Estimates for ideal, clean interfaces

Calculations on a film of LaCu2(0001) [P6/mmm] on HfO2(111) [Fm-3m] with estimated r2SCAN+rVV10 (remark: this method failed a lab check: work of separation) yield a work of separation of 1.17 J/m². Calculations on a film of CdTe(110) [F-43m] on Na3OCl(110) [Pm-3m] with estimated r2SCAN+rVV10 yield a work of separation of 0.65 J/m².